amorphous Ge53Si7Se27Te13 by an ML model of a learned potential => density 4.68 g/cm³
As$_{11}$Te$_{89}$ glass (at.%) by an ML model of a learned potential => density 5.79 g/cm³
amorphous Ge16Sb31Te53 by an ML model of a learned potential => density 5.87 g/cm³
Al$_{0.55}$Te$_{0.39}$Mg$_{0.06}$O$_{1.45}$N$_{0.14}$ glass by an ML model of a learned potential => density 3.90 g/cm³
Si$_{0.57}$Al$_{0.43}$O$_{1.13}$N$_{0.44}$ glass by an ML model of a learned potential => density 2.71 g/cm³
Si$_{28}$Te$_{72}$ glass (at.%) by an ML model of a learned potential => density 4.42 g/cm³
As$_{39}$Sb$_6$S$_{55}$ glass (at.%) by an ML model of a learned potential => density 3.23 g/cm³
amorphous Ge12S74Te14 by an ML model of a learned potential => density 2.86 g/cm³
(SiO$_2$)$_{0.63}$(Al$_2$O$_3$)$_{0.308}$(Y$_2$O$_3$)$_{0.062}$ glass by an ML model of a learned potential => density 2.74 g/cm³
Al$_{0.51}$Si$_{0.49}$O$_{1.45}$N$_{0.2}$ glass by an ML model of a learned potential => density 2.64 g/cm³
Ti$_{0.66}$Si$_{0.34}$O$_{1.15}$N$_{0.57}$ glass by an ML model of a learned potential => density 3.80 g/cm³
amorphous Ge14Te47Se39 by an ML model of a learned potential => density 4.88 g/cm³